ML estimates for possibly hypothetical materials.

Calculations on B4Mn2Ti [Immm] with ML-r2SCAN yield an interband contribution to ε2 at 1 eV of 32.